Estimates, from a fitted model

# ML-estimated resistivity ρ [μΩ cm]; ML-estimated Young's modulus [GPa]; ML-estimated volume per atom [Å³]
Ca₂CeGa₂ 68 55 29
Cs₃Ga₁₃ 37.8 61 25
TiB₁₂ 22.8 460 7.5
LaSi₃Au 32.6 140 19.1
Lu₀.₁Er₀.₉ 100 69 30
Ba₃K₅N 41.7 6.2 57
NaAl₀.₉₅Ga₀.₀₅Si 1817 54 21
DyFe₄Ni₁₂ 25.3 200 12.2
BaHgPb3 54 36 31
ErInNi₂ 27.1 120 16.8
TbAl₉Fe₂ 73 170 15.9
Ce₂BMg₆ 51 67 24
HoHf2Pd10 22.4 200 15.9
MgPt₄Ti 54 230 15.2
LuOs3Au2 66 220 16.7
CrAs2 (C2/m) 177 200 16.0
Sr₄GaAgGe₃ 103 73 27
Ta₅Tl₂O₆ 143 200 14.2
Ce₃SbGa₀.₂₁₇₅O₀.₆₅₂₅ (No. 221) 208 80 27
EuBe₀.₉₂Zn₀.₀₈Sb₂ 163 68 25
B₃Pt₄ 46.3 170 11.8
CeAgIr 109 100 20
YCo₂Pb 75 120 17.8
Cu₄Mo 41.0 170 12.5
FeMnP0.3Si0.7 228 230 11.7
SrAl₉Pt₂ (No. 191) 24.9 140 18.3
K₀.₆₁Sr₀.₃₉Fe₂As₂ 299 77 19.9
Al(FeGa)₂ 174 160 13.6
Cu₃SrAg 12.6 75 18.1
Ca3NiSn13Rh3 69 90 23
NdCu₃Ge (No. 99) 32.6 120 16.4
CeAl₁.₇Si₀.₃ 112 120 22